Machine-learning estimates for possibly hypothetical materials (not first-principles results)

CuZn(110) on a Sr-terminated orthorhombic perovskite-structured SrHfO3(010) substrate; ML-r2SCAN+rVV10 with HSE06 band edges; ΦBn 2.71 eV
NiAl(110) on a wurtzite-structured AlN(11−20) substrate; ML-r2SCAN+rVV10 with HSE06 band edges; ΦBn 2.95 eV
CuAu(101) on a rock salt-structured LiF(001) substrate; ML-r2SCAN+rVV10 with HSE06 band edges; ΦBn 6.50 eV
Pt(111) on an ilmenite-structured MgTiO3(10−14) substrate; ML-r2SCAN+rVV10 with HSE06 band edges; ΦBn 1.90 eV
Sn(100) on a wurtzite-structured ZnO(11−20) substrate; ML-r2SCAN+rVV10 with HSE06 band edges; ΦBn -0.14 eV
Pt(111) on a Ti-terminated orthorhombic perovskite-structured CaTiO3(010) substrate; ML-r2SCAN+rVV10 with HSE06 band edges; ΦBn 1.11 eV
Au(001) on a scheelite-structured CaMoO4(112) substrate; ML-r2SCAN+rVV10 with HSE06 band edges; ΦBn 1.25 eV
Cu(001) on an antifluorite-structured Na2O(110) substrate; ML-r2SCAN+rVV10 with HSE06 band edges; ΦBn 0.82 eV
RuAl(110) on an antifluorite-structured Na2O(111) substrate; ML-r2SCAN+rVV10 with HSE06 band edges; ΦBn 2.46 eV
Fe(110) on a Zr-terminated orthorhombic perovskite-structured SrZrO3(101) substrate; ML-r2SCAN+rVV10 with HSE06 band edges; ΦBn 1.85 eV
Cu(001) on a matlockite-structured LaOCl(001) substrate; ML-r2SCAN+rVV10 with HSE06 band edges; ΦBn 1.57 eV
La(001) on a GeO2(100) (rutile type) substrate; ML-r2SCAN+rVV10 with HSE06 band edges; ΦBn -0.01 eV
TiN(001) on a sinoite-structured Si2N2O(110) substrate; ML-r2SCAN+rVV10 with HSE06 band edges; ΦBn 3.67 eV
Cu(001) on a Sr-terminated orthorhombic perovskite-structured SrSnO3(010) substrate; ML-r2SCAN+rVV10 with HSE06 band edges; ΦBn 0.47 eV
Ir(111) on a Sn-terminated orthorhombic perovskite-structured SrSnO3(010) substrate; ML-r2SCAN+rVV10 with HSE06 band edges; ΦBn 1.38 eV
Cr(110) on a wurtzite-structured AlN(11−20) substrate; ML-r2SCAN+rVV10 with HSE06 band edges; ΦBn 2.65 eV
Ag(001) on a fluorite-structured BaF2(111) substrate; ML-r2SCAN+rVV10 with HSE06 band edges; ΦBn 3.38 eV
Ce(111) on Al2SiO5(001) (andalusite structure); ML-r2SCAN+rVV10 with HSE06 band edges; ΦBn 2.45 eV
Re(0001) on a trigonal boria-structured B2O3(01−11) substrate; ML-r2SCAN+rVV10 with HSE06 band edges; ΦBn 3.37 eV
Nb(110) on a shcherbinaite-structured V2O5(001) substrate; ML-r2SCAN+rVV10 with HSE06 band edges; ΦBn 0.35 eV
Pd(111) on ZnGa2O4(001) (spinel structure); ML-r2SCAN+rVV10 with HSE06 band edges; ΦBn 1.69 eV
Sn(100) on a lithium niobate-structured LiTaO3(10−10) substrate; ML-r2SCAN+rVV10 with HSE06 band edges; ΦBn 1.10 eV
Ni(111) on LiCl(110) (rock salt structure); ML-r2SCAN+rVV10 with HSE06 band edges; ΦBn 3.70 eV
Hf(0001) on a Ca-terminated orthorhombic perovskite-structured CaZrO3(010) substrate; ML-r2SCAN+rVV10 with HSE06 band edges; ΦBn 0.83 eV
Cd(0001) on a rock salt-structured KBr(001) substrate; ML-r2SCAN+rVV10 with HSE06 band edges; ΦBn 2.37 eV
Os(0001) on a Mg-terminated cubic perovskite-structured KMgF3(001) substrate; ML-r2SCAN+rVV10 with HSE06 band edges; ΦBn 5.12 eV
CuAu(101) on a fluorite-structured CeO2(111) substrate; ML-r2SCAN+rVV10 with HSE06 band edges; ΦBn 0.86 eV
Bi(0001) on a Hf-terminated orthorhombic perovskite-structured SrHfO3(101) substrate; ML-r2SCAN+rVV10 with HSE06 band edges; ΦBn 3.20 eV
Pb(111) on a SiO2(001) (α-cristobalite type) substrate; ML-r2SCAN+rVV10 with HSE06 band edges; ΦBn 3.27 eV
Pb(001) on SiO2(110) (rutile structure); ML-r2SCAN+rVV10 with HSE06 band edges; ΦBn 2.83 eV
Fe(110) on a B-type pentoxide-structured Ta2O5(100) substrate; ML-r2SCAN+rVV10 with HSE06 band edges; ΦBn 1.04 eV
Cu(001) on a spinel-structured MgGa2O4(001) substrate; ML-r2SCAN+rVV10 with HSE06 band edges; ΦBn 1.44 eV